{"compound": "amorphous Al57Si37Ba6 oxynitride with 40% N", "method": "ML-r2SCAN+rVV10", "remark": "a learned potential made the glass", "ΔE_f [eV/atom]": -2.32}
{"compound": "amorphous In0.11Te0.5S0.39", "method": "ML-r2SCAN+rVV10", "remark": "a learned potential made the glass", "ΔE_f [eV/atom]": -0.08}
{"compound": "amorphous Co81Mo12B7", "method": "ML-r²SCAN", "remark": "a learned potential made the glass", "ΔE_f [eV/atom]": 0.16}
{"compound": "amorphous Zn88Ga8Hf4 oxide", "method": "ML-r2SCAN+rVV10", "remark": "a learned potential made the glass", "ΔE_f [eV/atom]": -1.71}